Please note that all values here are machine-learned estimates of the indicated method's results, not actual calculations or measurements. Some random noise has been added.

With the estimated r2SCAN+rVV10 functional, the relaxed work of separation (cost per unit area of detaching the film, with the impurity on the more favourable face) for an interface holding 0.58 ML of Cl between Pd(111) and tungsten carbide-type MoC(10-10) (remark: this method has passed no lab check, and failed one on pairs that react) works out to 0.80 J/m2.
The estimated r2SCAN data give the relaxed interfacial work of separation for IrO2(110) (rutile structure) covered first with O impurities at 2.9e14 cm⁻² and then with Ag(111) (remark: not checked against measurements) as 1.7 J/m².
Entry for CoAl(110) bonded to rock salt-type TiC(001) with 12.5 atoms/nm² of B in between (remark: this method has passed no lab check, and failed one on pairs that react): estimated r2SCAN+rVV10 interfacial work of separation (both surfaces relaxed, impurity retained by the one that binds it more strongly) = 3.9 J/m².
Estimated relaxed interfacial work of separation for the Os(0001)/HfO2(101) (tetragonal zirconia structure) interface after the addition of N at 13.4 atoms per nm² (remark: not checked against measurements) (estimated r2SCAN): 0.19 J/m².
Applied to the In(101)/Nb-ended NbB2(0001) (aluminium diboride structure) stack with C at 1/2 monolayer coverage between the layers (remark: not checked against measurements), estimated r2SCAN gives the relaxed separation work (lower of the values for leaving the impurity on the film or on the substrate) as about 2.0 J/m2.
If estimated r2SCAN is used for Si-ended X1 oxyorthosilicate-type La2SiO5(010) coated with Ru(0001), with 3.2e14 N atoms per square centimetre at the boundary (remark: not checked against measurements), the resulting relaxed adhesion energy (work per area to split the interface, minimized over which surface keeps the impurity) is about 0.35 J/m².
At the estimated r2SCAN+rVV10 level, the separation energy per unit area (after relaxation, impurity kept on the side that minimizes the energy) for delafossite-type PtCoO2(01-12) covered first with O impurities at 1.2e15 cm⁻² and then with Pt(001) (remark: this method has passed no lab check, and failed one on pairs that react) is 2.1 J/m².
According to estimated r2SCAN+rVV10, the relaxed work of separation (cost per unit area of detaching the film, with the impurity on the more favourable face) for the Ag(001)/BeAl2O4(100) (olivine structure) boundary decorated with S at an areal density of 3.1 nm^-2 (remark: this method failed a lab check: a work of adhesion's change between two substrates) equals 1.08 J/m2.
We consider an overlayer of CoAl(110) on WSi-ended W5Si3(110) (W5Si3 structure) with 0.25 ML of Cl at the buried interface (remark: not checked against measurements), for which the estimated r2SCAN relaxed work of separation (cost per unit area of detaching the film, with the impurity on the more favourable face) is 0.43 J/m².
Applied to a film of Sn(100) on SiC(11-20) (4H structure) with O impurities at 1.2e15 cm⁻² at the interface (remark: this method failed its lab check), estimated r2SCAN+rVV10 gives the relaxed separation energy per unit area as about 2.68 J/m2.
For an overlayer of Sr(001) on YSi(010) (CrB structure) with a sheet density of 1.3e15 B atoms per cm² at the buried interface (remark: this method has passed no lab check, and failed one on pairs that react), the estimated r2SCAN+rVV10 film-substrate work of separation (including relaxation, with the impurity remaining on the surface where it is more stable) is 1.67 J/m2.
